Machine-learning estimates, not calculations

film of Bi₂Ru₂O₇(100) [Fd3̄m] on Cu(110) [Fm3̄m] / estimated r2SCAN+rVV10 / work of separation: 2.02 J/m²
film of Pd₁₃Te₃(100) [Fd3̄m] on LaCd(100) [Pm3̄m] / estimated r2SCAN+rVV10 / work of separation: 3.76 J/m²
film of SrSn(010) [Cmcm] on BaF₂(111) [Fm3̄m] / estimated r2SCAN+rVV10 (remark: this method failed a lab check: work of separation) / work of separation: 0.5 J/m²
Ta(110) bonded to SnO₂(110) / estimated r2SCAN+rVV10 (remark: this method failed a lab check: a work of adhesion's change between two substrates) / work of separation: 3.25 J/m²
film of CoB(001) [Pnma] on Mo₃Ge(100) [Pm3̄n] / estimated r2SCAN+rVV10 / work of separation: 4.92 J/m²
film of Cu(100) [Fm3̄m] on Cu₂SiS₃(010) [Cc] / estimated r2SCAN+rVV10 (remark: this method failed a lab check: work of separation) / work of separation: 1.55 J/m²
film of Sm₂O₂Se(011̄1) [P3̄m1] on SrTiN₂(001) [P4/nmm] / estimated r2SCAN+rVV10 / work of separation: 0.81 J/m²
film of RhSi(110) [P2₁3] on ErMg(110) [Pm3̄m] / estimated r2SCAN+rVV10 / work of separation: 3.18 J/m²